Compound & Symmetry & System & Method & Remark & Result \\
\hline
P212121 As2O5(100) on Immm CsS(101), fit 2 & - & - & ML-r2SCAN+rVV10 with HSE06 band edges & - & valence band offset E_v(film) − E_v(substrate) -3.2 eV \\
Ba23.1Ta15.4O61.5 glass & - & - & ML-r2SCAN+rVV10 & a learned potential made the glass & energy of formation -3.2 eV/atom \\
triclinic C18H20Ni2N8 & P-1 & - & ML-r2SCAN+rVV10 & - & enthalpy of formation 0.0 eV/atom \\
monoclinic RbKSi3Ge6S8 & Cm & - & ML-r2SCAN+rVV10 & - & electron band mass 0.6 m0 \\
cubic La4C3 & I-43d & - & ML-r²SCAN & - & high-frequency dielectric constant 16 \\
tetragonal SrBa3 & P4/mmm & - & ML-r²SCAN & - & enthalpy of formation 0.0 eV/atom \\
zirconium-tantalum-silicon glass (50 at.% Zr, 31 at.% Ta and 19 at.% Si) & - & - & ML-r²SCAN & a learned potential made the glass & mass density ρ_m 9.0 g cm⁻³ \\
monoclinic WCu2Ga4Ca3O14 & C2 & - & ML-r2SCAN and HSE06 & - & high-frequency dielectric constant 3.6 \\
niobium disilicide (10-10) (P6222)/cadmium diphosphide (100) (Pna21) contact & - & - & ML-r2SCAN+rVV10 with HSE06 band edges & this method failed a lab check & electron injection barrier 1.0 eV \\
scandium trialuminide (111)/magnesium titanate (10−14) interface & - & - & ML-r2SCAN+rVV10 with HSE06 band edges & - & electron injection barrier 0.8 eV \\
tetragonal In4NbSc14Zr4 & P4mm & (103) facet & ML-r²SCAN & - & E_surf 1.4 J/m2 \\
TmYO3 gate dielectric on gallium nitride & - & - & ML-r2SCAN with hybrid band edges & a learned potential made the glass; this method failed a lab check; 4f levels left out & conduction band discontinuity (insulator relative to the semiconductor) 1.4 eV \\